* interface between Mo (110) and A-type sesquioxide-type La2O3 (0001): ML-r2SCAN+rVV10 with HSE06 band edges electron barrier 1.34 eV
* interface between Ru (0001) and TiO2 (001) (anatase type): ML-r2SCAN+rVV10 with HSE06 band edges electron barrier 0.42 eV